These notes report only estimates from a machine-learned model of what the named methods would give, not calculations or measurements. Some random noise has been added.

The short answer is that the surrogate HSE06 pair binding strength (energy by which the neutral pair lies below its separate neutral constituents) for a defect pair in SiGe with N at a site normally held by Si next to Br at a site normally held by Ge is 2.6 eV.
Modelling one Ti atom in place of a host Ge atom in the first coordination shell of the Ni_i defect in germanium with surrogate HSE06, one finds that the binding energy (neutral pair relative to its separate neutral parts, positive if bound) is 1.9 eV.
In this work, the pair binding energy (energy of the isolated neutral defects minus that of the neutral pair) for the nearest-neighbour pair of the Ni-on-Ge substitution and W at an interstitial site in SiGe (F-43m) at the surrogate HSE06 level is 1.68 eV.
Next is a complex of a single Bi atom replacing Si and a substitutional S atom at nearest-neighbour separation in silicon, where surrogate HSE06 puts the binding energy (energy released when two neutral defects form a neutral pair) at about 1.2 eV.
In the surrogate HSE06 description of silicon containing one Mn atom in place of a host Si atom and interstitial Ta as nearest neighbours, the binding energy (drop in energy from two distant neutral defects to one neutral pair) is about 2.7 eV.
